# Properties predicted by machine learning for real and hypothetical materials (not calculations)

(101̄1) rhombohedral CuF₆Mg surface in R3̄; ML-r²SCAN+rVV10; azimuthally averaged tensile surface stress -0.4 N/m
NiZn2Si in P63/mmc, (30-31) surface; ML-r2SCAN; azimuthally averaged tensile surface stress 1.9 N/m
C12H8MnN2Se3Sn in P-1, (001) surface; ML-r²SCAN+rVV10; azimuthally averaged tensile surface stress 0.1 N/m
InAlSn2 in I-42d, (001) surface; ML-r²SCAN+rVV10; azimuthally averaged tensile surface stress 0.6 N/m
(100) orthorhombic CdMgS₂ surface in Pna2₁; ML-r²SCAN+rVV10; azimuthally averaged tensile surface stress 0.0 N/m
SnBrCl in Pnma, (100) surface; ML-r²SCAN+rVV10; azimuthally averaged tensile surface stress 0.1 N/m
(110) tetragonal F₇MnTl₃ surface in P4/mbm; ML-r²SCAN+U; azimuthally averaged tensile surface stress 0.2 N/m
(100) orthorhombic HoS₃Sb surface in Pnma; ML-r²SCAN+rVV10; azimuthally averaged tensile surface stress 0.3 N/m
(100) monoclinic CaO₁₀S₂Sc₂ surface in P2₁/c; ML-r2SCAN; azimuthally averaged tensile surface stress 1.0 N/m
MnRh3 in I4/mmm, (101) surface; ML-r2SCAN; azimuthally averaged tensile surface stress 1.8 N/m
(101) tetragonal Au₂B₃Rh surface in P4/mmm; ML-r2SCAN; azimuthally averaged tensile surface stress 1.4 N/m
(0001) rhombohedral GaRh₃Y₂ surface in R3̄m; ML-r2SCAN; azimuthally averaged tensile surface stress 3.2 N/m